ML-r2SCAN+rVV10 predicts that a-In₂O₃-ZnO-Ga₂O₃-SiO₂ (molar ratio 41.2:32.1:11.5:15.3) (remark: a learned potential made the glass) has a formation energy E_f of -1.91 eV per atom.
ML-r2SCAN+rVV10 predicts that a-Al₀.₃₈Ba₀.₂₄Si₀.₂₁La₀.₁₇O₀.₅₅N₀.₆₂ (remark: a learned potential made the glass) has a formation energy E_f of -2.21 eV per atom.
ML-r2SCAN+rVV10 predicts that amorphous Ag20In8Se72 (remark: a learned potential made the glass) has a formation energy E_f of -0.06 eV per atom.
ML-r2SCAN+rVV10 gives amorphous Sb18Ge39P11Te32 (remark: a learned potential made the glass) a formation energy E_f of 0.10 eV per atom.
ML-r2SCAN+rVV10 predicts that a-Al₂O₃-Y₂O₃-La₂O₃ (molar ratio 57:38:5) (remark: a learned potential made the glass) has a formation energy E_f of -3.52 eV per atom.
ML-r2SCAN+rVV10 gives a-Nb₀.₆₈Hf₀.₁₇Mg₀.₀₉Si₀.₀₆O₁.₉₉N₀.₁₇ (remark: a learned potential made the glass) a formation energy E_f of -2.88 eV per atom.
ML-r2SCAN+rVV10 gives amorphous Hf35Ga16As49 (remark: a learned potential made the glass) a formation energy E_f of -0.70 eV per atom.
ML-r2SCAN+rVV10 predicts that a-Ga₄₃S₃₈Te₁₀Ge₉ (remark: a learned potential made the glass) has a formation energy E_f of -0.48 eV per atom.
ML-r2SCAN+rVV10 gives a-Se₃₈Te₃₆Ge₂₆ (remark: a learned potential made the glass) a formation energy E_f of -0.07 eV per atom.
ML-r2SCAN+rVV10 gives a-ZnO-GeO₂-WO₃-SnO₂ (molar ratio 74:10:9:7) (remark: a learned potential made the glass) a formation energy E_f of -1.72 eV per atom.
ML-r²SCAN predicts that amorphous Zr85B9Mo6 (remark: a learned potential made the glass) has a formation energy E_f of 0.05 eV per atom.
ML-r2SCAN+rVV10 predicts that amorphous S8Se92 (remark: a learned potential made the glass) has a formation energy E_f of 0.10 eV per atom.
ML-r2SCAN+rVV10 gives a-Si₀.₆₉Ba₀.₃₁O₀.₆₉N₀.₆₇ (remark: a learned potential made the glass) a formation energy E_f of -2.15 eV per atom.
ML-r2SCAN+rVV10 predicts that a-B₀.₇₂Mg₀.₁₂Al₀.₁₂Si₀.₀₄O₀.₉₇N₀.₃₂ (remark: a learned potential made the glass) has a formation energy E_f of -2.21 eV per atom.
ML-r2SCAN+rVV10 predicts that amorphous Hf53Zr31Si16 oxide (remark: a learned potential made the glass) has a formation energy E_f of -3.58 eV per atom.
ML-r2SCAN+rVV10 gives a-Hf₀.₅₁Al₀.₄₉O₁.₁₇N₀.₃₉ (remark: a learned potential made the glass) a formation energy E_f of -2.96 eV per atom.
ML-r²SCAN predicts that Hf₅₅Nb₂₁Co₁₈P₆ amorphous alloy (remark: a learned potential made the glass) has a formation energy E_f of -0.15 eV per atom.
ML-r2SCAN+rVV10 gives amorphous Ge24Te19In4S53 (remark: a learned potential made the glass) a formation energy E_f of -0.22 eV per atom.
ML-r2SCAN+rVV10 predicts that a-ZrO₂-La₂O₃-SrO (molar ratio 67.8:13:19.2) (remark: a learned potential made the glass) has a formation energy E_f of -3.65 eV per atom.
ML-r2SCAN+rVV10 predicts that a-Te₉₂Sb₅Se₃ (remark: a learned potential made the glass) has a formation energy E_f of 0.11 eV per atom.
ML-r2SCAN+rVV10 predicts that a-GeO₂-TiO₂-MgO (molar ratio 87:9:4) (remark: a learned potential made the glass) has a formation energy E_f of -1.88 eV per atom.
ML-r2SCAN+rVV10 gives amorphous Co67Ta33 oxide (remark: a learned potential made the glass) a formation energy E_f of -2.31 eV per atom.
ML-r2SCAN+rVV10 gives a-WO₃-TeO₂ (molar ratio 95:5) (remark: a learned potential made the glass) a formation energy E_f of -2.17 eV per atom.
ML-r2SCAN+rVV10 predicts that a-Te₅₉S₃₀Ga₁₁ (remark: a learned potential made the glass) has a formation energy E_f of -0.10 eV per atom.